hexagonal Sr2CoPdSi2 (space group P-6m2) by ML-GGA-PBEsol -> E 81 GPa
AlN(000-1) contacted by Pt2Ge by ML-r2SCAN with HSE06 band edges (remark: this method failed a lab check) -> p-type Schottky barrier 2.62 eV
orthorhombic NiSbSe (space group Pmn2_1) by ML-r²SCAN -> asymptotic Curie temperature 95 K
hexagonal Hf5Ni4 (space group P6_3/mcm) by ML-r²SCAN -> theoretical density 12.5 g/cc
tetragonal YRhIr2B (space group P4/mmm) by ML-r²SCAN -> reflectance at 633 nm 50.2 %
orthorhombic Na2SrAl4Ge4O16 (space group Iba2) by ML-r²SCAN -> predicted min. direct gap 4.53 eV
monoclinic Mg6CrO7 (space group C2/m) by ML-HSE06 -> electronic dipole polarizability 14.1 Å³ per formula unit
Pr2O2Se(0001) with a HfSiO4(100) overlayer by ML-r2SCAN+rVV10 with HSE06 band edges (remark: 4f levels left out) -> conduction band lineup (HfSiO4 measured from Pr2O2Se) 1.54 eV
CsSrVS4 (space group Pnma) by ML-r2SCAN+rVV10 and r2SCAN -> polaron effective mass m_p* (holes) 2.78 m_0
trigonal LaMg3Ga4CuNi3 (space group P3m1) by ML-r²SCAN -> energy of cohesion 3.53 eV per atom
orthorhombic Pr2O3 (space group Pna2_1) by ML-r²SCAN -> largest squared electromechanical coupling factor for thickness-shear vibration 3.0 %
cubic Ni3Sn7 (space group Im-3m) by ML-r²SCAN -> interband part of Im ε(ω) at a photon energy of 1.25 eV 49.9
rhombohedral CaLaIn2Ga2Co3Ir (space group R3m) by ML-r²SCAN -> elastic modulus c11 148 GPa
monoclinic Mg4Sn3H30C12O14 (space group Pm) by ML-r2SCAN and r2SCAN+rVV10 -> electronic dipole polarizability 46.8 Å³ per formula unit
monoclinic Gd2Cr2Se2S9O3 (space group P2_1) by ML-r2SCAN+U -> predicted slope of the minimum direct gap vs. ln(V/V_0) 0.42 eV
rhombohedral NbAgNi2 (space group R3m) by ML-r²SCAN -> elastic modulus c11 279 GPa
trigonal GdAlTeO6 (space group P321) by ML-r²SCAN -> energy of the lowest non-ferromagnetic order relative to the ferromagnetic state 0 meV per magnetic atom
monoclinic TiMn2O6 (space group C2/m) by ML-r2SCAN+U -> spontaneous magnetization 0.004 T
Ag(001)/WB(112) interface by ML-r2SCAN+rVV10 -> separation between the metal and substrate slabs 2.02 Å
rhombohedral K7NpO6 (space group R3) by ML-r²SCAN -> hole effective mass in the ab plane 27.9 m_0
Al(001) on HfSi2(101) (C49 structure) by ML-r2SCAN+rVV10 -> separation between the metal and substrate slabs 1.69 Å
hexagonal Nb2NSb (space group P6_3/mmc) by ML-r²SCAN -> B 184 GPa
cubic Sm3Au3Sb4 (space group I-43d) by ML-r2SCAN+rVV10 -> phonon zero-point energy E_ZP 19.3 meV atom⁻¹
orthorhombic La8Se2S2I3Br3 (space group Cmcm) by ML-r2SCAN+rVV10 -> energy of cohesion 4.99 eV per atom